ML estimates (not calculations):

* MnLi6O4 [Pnma]: ML-r2SCAN+U+rVV10 rigidity modulus 57 GPa
* In3O2 [I41md]: ML-r2SCAN+rVV10 E_f -1.1 eV/atom
* MgCuVO4Cl [C2/c]: ML-r2SCAN meta-GGA rigidity modulus 36 GPa
* amorphous Ti48Fe48Mg4 oxide: ML-r2SCAN+rVV10 (remark: a learned potential made the glass) gravimetric density 4.4 g/cm³
* a-Si0.64Hf0.29P0.07Ox: ML-r2SCAN+rVV10 (remark: a learned potential made the glass) gravimetric density 4.0 g/cm³
* HfNi2Ga on Cd2SeTe(001): ML-r2SCAN with HSE06 band edges (remark: this method failed a lab check) n-SBH -0.1 eV
* a-Ta0.58Si0.23La0.12Al0.07Ox: ML-r2SCAN meta-GGA (remark: a learned potential made the glass) static dielectric constant 14
* Mo12Cs2FrSe6S18 [P4/mmm]: ML-r2SCAN meta-GGA K_0 29 GPa
* Cs2TiMo2TeO12 [C2/m], (011) surface: ML-r2SCAN meta-GGA surface formation energy 0.6 J/m²
* SbTe8Pd4Au3 [P4/mmm]: ML-DFT (PBEsol) E_f -0.2 eV/atom
* copper(111)/magnesium oxide (001) (rock salt structure) interface: ML-r2SCAN+rVV10 with HSE06 band edges n-SBH 3.7 eV
* AuPdMo4N2 (0001) [P-3m1]: ML-r2SCAN meta-GGA work function 5.0 eV
* In0.375Ga0.625As0.0625Sb0.9375/In0.625Al0.375As0.8125Sb0.1875 on GaSb(001): ML-HSE06 + spin-orbit coupling (remark: this method failed a lab check) VBO (In0.375Ga0.625As0.0625Sb0.9375 − In0.625Al0.375As0.8125Sb0.1875) 0.6 eV
* amorphous aluminum silicon boron oxynitride (Al0.74Si0.18B0.08O0.897N0.462): ML-r2SCAN+rVV10 (remark: a learned potential made the glass) gravimetric density 3.0 g/cm³
* a-B0.43Si0.42Y0.15Ox: ML-r2SCAN+rVV10 (remark: a learned potential made the glass) formation energy -2.9 eV/atom
* AlPbTlF6 (011) [Imma]: ML-r2SCAN meta-GGA surface formation energy 0.4 J/m²
* dirhodium phosphide in contact with AlGaSb2(001): ML-r2SCAN meta-GGA interface energy per unit area 0.5 J/m²
* junction between GaAs0.75Sb0.25 and aluminum arsenide (substrate: In0.81Al0.19As(001)): ML-HSE06 + spin-orbit coupling (remark: this method failed a lab check) VBO (GaAs0.75Sb0.25 − AlAs) 0.7 eV
* ZrBaN2 [R-3m]: ML-r2SCAN meta-GGA (remark: without LO-TO splitting) maximum zone-center phonon frequency (no LO-TO splitting) 565 cm-1
* cubic iron monosilicide (110) on cubic LiZn(110): ML-r2SCAN+rVV10 (remark: this method failed a lab check) W_sep 2.7 J/m²
* Ba0.5Sr0.5Zr0.25Ge0.75O3/Ba0.5Pb0.5TiO3 on SrTiO3(001): an ML model of a dielectric-dependent hybrid + spin-orbit coupling (remark: this method failed a lab check) VBO (Ba0.5Sr0.5Zr0.25Ge0.75O3 − Ba0.5Pb0.5TiO3) -1.1 eV
* CoNiAgF6 [P-31c]: ML-r2SCAN+U and HSE06 static dielectric constant κ 5.6
* nickel(001)/potassium magnesium fluoride (110) (cubic perovskite structure) interface: ML-r2SCAN+rVV10 (remark: this method failed a lab check) W_sep 0.7 J/m²
* In3Sr7Ge3P7 [C2/m], substitutional Sn impurity at the In site: ML-r2SCAN+rVV10 with HSE06 band edges (remark: further charges may be stable) (0/-) thermodynamic transition level above the valence band edge 0.9 eV